Estimated by a model fitted to DFT

Calculations on a Mo3Si (110)/Co2MnGe (110) stack with ML-r²SCAN+rVV10 yield a work of separation of 4.7 J/m².

Calculations on Fm-3m TaN(100) on P4/mcc NbTe4(100) with ML-r²SCAN+rVV10 yield a work of separation of 1.1 J/m².

Calculations on a Ti2GaC (0001)/V5Si3 (101) stack with ML-r²SCAN+rVV10 yield a work of separation of 4.3 J/m².

Calculations on a TiAl (110)/PbCl2 (100) stack with ML-r²SCAN+rVV10 (remark: this method failed a lab check: work of separation) yield a work of separation of 1.1 J/m².

With ML-r²SCAN+rVV10, we obtain for a Hf2S (0001)/Hf2Ge (101) stack a work of separation of 3.3 J/m².

Calculations on a hexagonal Co (10-10)/TiSi (110) stack with ML-r²SCAN+rVV10 yield a work of separation of 3.4 J/m².

Calculations on Rh(111) on Al2SiO5(101) (andalusite structure) with ML-r²SCAN+rVV10 (remark: this method failed a lab check: a work of adhesion's change between two substrates) yield a work of separation of 1 J/m².

With ML-r²SCAN+rVV10, we obtain for a NaInSe2 (10-14)/AlInAs2 (112) [zincblende (110)] stack a work of separation of 0.6 J/m².